Formula, Symmetry, Theory, Interband ε2 (2 eV)
Lu2MnZnC, P4/mmm, ML-r²SCAN, 15
Ca2CuAg3, P4, ML-r²SCAN, 10
Ca15La9Mg12Al2Pd, P-31m, ML-r²SCAN, 12
TcAl, P4/nmm, ML-r²SCAN, 23
ScMgPd4Ga2, P4/mmm, ML-r²SCAN, 10
BaAg6Bi2, P4/mmm, ML-r²SCAN, 14
Ca6Y4Mg8Ga3Sb8, P6/mmm, ML-r2SCAN+rVV10, 12
ZrPS, Immm, ML-r²SCAN, 8
NiRh2Ge, P4/mmm, ML-r²SCAN, 32
Sc3Cu2Zn9, Immm, ML-r²SCAN, 13
Sc5Rh3, Cmmm, ML-r²SCAN, 12
RbYCuSe3, P21/m, ML-r2SCAN+rVV10, 1.1
pyrochlore Eu2Pt2O7, -, ML-r²SCAN, 0.9
Ga6Ni3AgPd6Au2, P21/m, ML-r²SCAN, 16
ScPtAl, P-62m, ML-r²SCAN, 20
ScCo2Si3, I4/mmm, ML-r²SCAN, 15
Ag2Zn3Al, C2/c, ML-r²SCAN, 23
Y3Mg4Se8, C2/m, ML-r²SCAN, 0.27
LaV2Al4Si, P4/nmm, ML-r²SCAN, 23
LiTb3Ir2, P-3m1, ML-r²SCAN, 13
O2Rh2Ga, P-62m, ML-r²SCAN, 11
NbRuSi, Pnma, ML-r²SCAN, 28
CaZr2Ni3, P4/mmm, ML-r²SCAN, 12
Ba6LaNi12Sn9Bi3Pt12, C2, ML-r²SCAN, 16